At the ML-DFT (r2SCAN) level, Zr6MoTe2 [P-62m] shows a plasma frequency of 2.45 eV.
At the ML-DFT (r2SCAN) level, SmTl(310) surface [Pm-3m] shows a WF of 3.30 eV.
According to ML-r²SCAN+rVV10, amorphous Mg46Al41Ti13 oxide (remark: a learned potential made the glass) has a formation energy per atom of -3.11 eV/atom.
According to ML-HSE06 + spin-orbit coupling, the junction between In0.375Al0.4375Ga0.1875P and GaAs1−xPx (x = 0.875), pseudomorphic on GaP(001) (remark: this method failed a lab check) has a CBM of GaAs0.125P0.875 relative to In0.375Al0.4375Ga0.1875P of 0.37 eV.